At the ML-r2SCAN+rVV10 level, beryllium selenide (BeSe) (F4̄3m, no. 216) (evaluated at temperature T = 300 K) shows a heat-capacity-weighted phonon–phonon linewidth in per cent of frequency of 0.28.
At the ML-r²SCAN level, P₂Pt₃InGa₄ (P4̄m2, no. 115) shows a position of the lowest plasmon resonance of 16.2 eV.
According to ML-r2SCAN+U, NiTiF6 (P21/c) (at 300 K) has a lattice thermal diffusivity (D_lat) of 1.89 mm²/s.
At the ML-r2SCAN+U level, columbite nickel niobate shows a band gap pressure coefficient of -13 meV/GPa.
At the ML-r²SCAN level, SmNiO₂ (P2₁/m, no. 11) shows a cohesive energy of the solid of 6.03 eV atom⁻¹.
According to ML-r²SCAN, CaCoGa₂ (Pnc2, no. 30) has a crystallographic density Dx of 5.42 g/cm³.
At the ML-r²SCAN level, MgMn₁₂V₁₆Ir₃ (P2₁/c, no. 14) shows a DOS at the Fermi level (SOC included) of 0.620 per eV per atom.
At the ML-r2SCAN+rVV10 level, K6Ta3Sb2Cl3O8F18 (Ccc2) shows a cohesive energy of the solid of 4.62 eV atom⁻¹.
According to ML-r2SCANh, of the electrons alone, at long wavelengths, SrHg₃Si₄O₁₂ (R3, no. 146) has a refractive index n of 1.80.
At the ML-r2SCAN, of the electrons alone, at long wavelengths level, Sr₄MgO₅ (P2₁/c, no. 14) shows an optical anisotropy Δn of 0.010.
According to ML-r2SCAN+rVV10, Sb(0001) on C(111) (diamond structure) has a separation between the metal and substrate slabs of 3.03 Å.
According to ML-r2SCAN+rVV10, Fddd titanium disilicide (001) with a P4/nmm zirconium monosulfide (001) overlayer has a contact potential difference (CPD) of -0.22 eV.